| compound | functional | ΦBn [eV] |
|---|---|---|
| Ta(110)/Sn-ended CaSnO3(010) stack | ML-r2SCAN+rVV10 with HSE06 band edges | 0.64 |